| formula | symmetry | case | functional | remark | result |
|---|---|---|---|---|---|
| Pm-3m TmMg(110) on Fm-3m Rb2Se(111) | - | - | ML-r2SCAN+rVV10 with HSE06 band edges | this method failed a lab check; 4f levels left out | φBn 0.26 eV |
| LiPbBr3 | Pnma | (011) surface | ML-r2SCAN+rVV10 | - | surface formation energy 0.27 J/m² |
| Al₃Fe₈Ga | R3m, no. 160 | - | ML-r2SCAN | - | plasma frequency ωp 4.32 eV |
| yttrium trifluoride | P4/nmm, no. 129 | missing F atom (V_F) | ML-DD-RSH-CAM | further charges may be stable | (-1/0) thermodynamic transition level above the valence band edge 9.34 eV |
| F-43m InP(100) on R-3m Bi2Se3(0001) | - | - | ML-r2SCAN+rVV10 with HSE06 band edges | - | valence band offset of InP with respect to Bi₂Se₃ 0.84 eV |
| amorphous Si65Al35 oxynitride with 20% N | - | - | ML-r2SCAN | a learned potential made the glass | ΔE_form -2.54 eV atom⁻¹ |
| tritin tetroxide | P2₁/c, no. 14 | Sn-site Ga (Ga_Sn) | an ML model of the study of a defect (r2SCAN+rVV10, against HSE06's band edges) | further charges may be stable | defect formation energy at mid-gap under the most favorable growth conditions 0.96 eV |
| (211)-oriented Li₂Si surface | I4/mcm, no. 140 | - | ML-r2SCAN | - | surface formation energy 0.65 J/m² |
| MoNi4Pt3 | I4/mmm | - | ML-r2SCAN | - | modulus of elasticity in shear 98 GPa |
| Mg₃TeS₂ | Immm, no. 71 | - | ML-r2SCAN+rVV10 | - | effective mass of a hole (m*h) 0.58 m_e |
| K₂PdH₂F₈ | P2₁/c, no. 14 | H_Pd + Pd_H antisite pair, charge: 0 | ML-r2SCAN | - | E_f (close antisite pair) 2.43 eV |
| WBeGe | P63/mmc | (20-23) surface | ML-r2SCAN | - | surface formation energy 1.12 J/m² |
| Mn₂PdIr₃Al₂ | P3m1, no. 156 | - | ML-r2SCAN | - | modulus of elasticity in shear 86 GPa |
| ML HfSe₂ on a Hf(0001) electrode | - | - | ML-r2SCAN+rVV10 | - | unrelaxed work of separation W_sep 1.97 J/m² |
| (110)-oriented HfTiIr₂ surface | Fm-3m, no. 225 | - | ML-r2SCAN | - | surface formation energy 1.53 J/m² |
| FeB4 on AlN(0001) | - | - | ML-r2SCAN with HSE06 band edges | this method failed a lab check | φBn 2.44 eV |
| Mg₂ZrN₂ | P-3m1, no. 164 | - | ML-r2SCAN | - | electrical resistivity at 300 K 15.6 micro-ohm cm |
| Sm₂CoWO₆ | P2₁/c, no. 14 | - | ML-r2SCAN+U | - | electron effective mass m* 4.2 m_e |
| (103)-oriented Cr₄MoB₄ surface | Immm, no. 71 | - | ML-r2SCAN | - | E_vac − EF 4.77 eV |
| KNbO3/CaTiO3 on KNbO3(001) | - | - | an ML model of a dielectric-dependent hybrid with spin–orbit coupling | this method failed a lab check | valence band offset of KNbO₃ with respect to CaTiO₃ 0.00 eV |
| amorphous cobalt-hafnium-tungsten-titanium (45 at.% Co, 22 at.% Hf, 21 at.% W and 12 at.% Ti) | - | - | ML-r2SCAN | a learned potential made the glass; the modulus is about 15% above a fully relaxed glass's | Young modulus 136 GPa |
| Cd3Co on amorphous SiO2 | - | - | ML-r2SCAN | a learned potential made the glass; this method failed a lab check | metal gate effective work function 3.80 eV |
| Fe(110) in contact with 4H-type SiC(11−20) | - | - | ML-r2SCAN+rVV10 with HSE06 band edges | - | φBn 1.38 eV |
| tetragonal KGa₃(110) on top of monoclinic CuNbO₃(021) | - | - | ML-r2SCAN+rVV10 | this method failed a lab check | ideal work of separation (W_sep) 1.20 J/m² |
| Sc4ZrN5 | Immm | (010) surface | ML-r2SCAN | - | E_vac − EF 2.34 eV |
| ZrRu3C | Pm-3m | - | ML-PBEsol with spin–orbit coupling | - | electrical resistivity at 300 K 12.9 micro-ohm cm |
| NbTe2 on Si(111) | - | - | ML-r2SCAN with HSE06 band edges | this method failed a lab check | φBn 0.39 eV |
| In0.4375Ga0.5625As0.625P0.375/Cd0.75Mg0.25Se on GaAs(001) | - | - | ML-HSE06 with spin–orbit coupling | this method failed a lab check | valence band offset of In₀.₄₃₇₅Ga₀.₅₆₂₅As₀.₆₂₅P₀.₃₇₅ with respect to Cd₀.₇₅Mg₀.₂₅Se 0.77 eV |
| (211)-oriented Ba₂SnGeO₆ surface | Fm-3m, no. 225 | - | ML-r2SCAN | - | surface formation energy 1.10 J/m² |
| Zr₄Cd₂O | C2/m, no. 12 | - | ML-r2SCAN | - | estimated band gap 0.00 eV |
| (111)-oriented fcc platinum surface | - | - | ML-BEEF-vdW, on RPBE's structures | - | adsorption energy ΔE_S calculated with the BEEF-vdW functional -1.50 eV |
| Cs₂KAcCl₆ | P2₁/c, no. 14 | - | ML-HSE06 | - | estimated band gap 6.78 eV |